Surrogate-model predictions

With estimated r2SCAN+rVV10, we obtain for Pm-3m ScRh3(110) on F-43m SiC(110) (remark: this method failed a lab check: work of separation) a work of separation of 3.79 J/m².